These calculated values have been blurred a little, so none is exact

With approximate HSE06, we obtain for Al on Hf's site next to Si on Hf's site in HfO2 in Pca21 a transition level for -1/-3 relative to the VBM of 5.09 eV.
Calculations on O at an interstitial site and Sn on the Si sublattice on neighbouring sites in α-quartz SiO2 with approximate HSE06 yield a charge-neutral pair binding energy of 0.59 eV.